To the reader: each result here is what a machine-learned model estimates the named functional would give, not a calculation or measurement. Some random noise has been added.

Within surrogate r2SCAN+rVV10, the work of separation (relaxed, with the impurity staying on whichever surface gives the lower energy) for an interface holding B at a dose of 1.1e15 cm^-2 between Sn(100) and Sc-ended ScB2(0001) (aluminium diboride structure) (remark: this method has passed no lab check, and failed one on pairs that react) comes to about 1.7 J/m².
According to surrogate r2SCAN+rVV10, the relaxed work of separation (impurity left on the energetically preferred surface) for the NiAl(110)/B-ended YB2(0001) (aluminium diboride structure) interface with O at a coverage of 0.81 ML (remark: this method has passed no lab check, and failed one on pairs that react) equals 0.82 J/m².
For Pd(001) in contact with baddeleyite-type ZrO2(-111) across an interface containing B impurities at 1.4e15 cm⁻² (remark: not checked against measurements), we find the surrogate r2SCAN relaxed adhesion energy (work per area to split the interface, minimized over which surface keeps the impurity) to be 0.9 J/m².
Density functional theory with surrogate r2SCAN+rVV10 puts the relaxed work of separation (impurity left on the energetically preferred surface) for the Rh(111)/O-ended delafossite-type PtCoO2(0001) stack with Ti at a coverage of 0.86 ML between the layers (remark: this method has passed no lab check, and failed one on pairs that react) at 6.7 J/m².
This section concerns an interface holding 6.3 atoms of N per square nanometre between Pb(001) and C40-type TaSi2(10-11) (remark: not checked against measurements), whose work of adhesion (energy per area to part the interface into relaxed surfaces, leaving the impurity where the energy is lower) in surrogate r2SCAN is about 0.77 J/m².
Modelling the RuAl(110)/TiC(001) (rock salt structure) interface after the addition of 0.83 ML of Cl (remark: this method has passed no lab check, and failed one on pairs that react) with surrogate r2SCAN+rVV10, one finds that the interfacial work of separation is 1.0 J/m2.
At the surrogate r2SCAN+rVV10 level, the relaxed work of adhesion for baddeleyite-type HfO2(001) covered first with 12.0 S atoms per square nanometre and then with Ag(111) (remark: this method failed a lab check: a work of adhesion's change between two substrates) is about 0.5 J/m².
Our surrogate r2SCAN estimate of the work of separation (relaxed, with the impurity staying on whichever surface gives the lower energy) for a layer of Sb(0001) on a substrate of Mo-ended A15-type Mo3Si(001) with H at 6.3 atoms per nm² sandwiched between them (remark: not checked against measurements) is 1.3 J/m².
The relaxed separation work obtained with surrogate r2SCAN+rVV10 for Zr(0001) on Ti-ended TiB2(0001) (aluminium diboride structure) with H at 2.9 atoms per nm² where the two meet (remark: this method has passed no lab check, and failed one on pairs that react) is about 3.9 J/m².
